# ML estimates for materials that may not exist (not calculations)

We ran ML-r2SCAN+rVV10 with HSE06 band edges on interstitial Sb in Ga4InSb5 (R3m) (remark: further charges may be stable) and found that its E(0/-) - E_VBM is 0.4 eV.
When Li_Mg in Mg3ZnS4 (magnesium zinc sulfide) (#215) is calculated with ML-r2SCAN with HSE06 band edges (remark: further charges may be stable), the E(0/-) - E_VBM is 1.2 eV.